Rough figures, taken from calculations and perturbed at random.

The segregation energy E_seg from the Al0.25Ga0.75As interior obtained with approximate r2SCAN for substitutional Mg on the Al or Ga site at the Al0.25Ga0.75As/GaAs(001) heterointerface (0.78×10¹⁴ per cm²) is 0.02 eV.
Based on approximate r2SCAN, the segregation energy E_seg from the GaAs interior for interstitial sodium at the interface of GaAs grown on (001)-oriented germanium (0.78×10¹⁴ per cm²) is estimated at -0.19 eV.
Going by approximate r2SCAN, the segregation energy E_seg from the GaP interior for interstitial bromine at the interface of GaP grown on (001)-oriented silicon (0.84×10¹⁴ per cm²) should be about -0.23 eV.
With the approximate r2SCAN functional, the interface segregation energy E_seg with respect to bulk Si for substitutional In on Ge or Si sites at the Ge/Si(110) interface (1.59×10¹⁴ per cm²) works out to about -0.44 eV.
Approximate HSE06 predicts the segregation energy E_seg from the In0.5Al0.5As interior for Cl as an interstitial at the interface of In0.5Al0.5As on InP(001) (1.43×10¹⁴ per cm²) (remark: a nearly equal site gives another shift) to be 0.0 eV.
With approximate HSE06, the segregation energy E_seg from the Si0.5Ge0.5 interior for interstitial fluorine at the interface of Si0.5Ge0.5 grown on (111)-oriented silicon (1.95×10¹⁴ per cm²) (remark: the alloy is an ordered stand-in) is -0.02 eV.
